Estimates from a network trained on simulations for possibly hypothetical materials.

| Compound | Method | Remark | Formation energy per atom (E_form) [eV/atom] |
|---|---|---|---|
| amorphous Al52Si40Ti8 oxynitride with 34% N | ML-r2SCAN+rVV10 | a learned potential made the glass | -2.41 |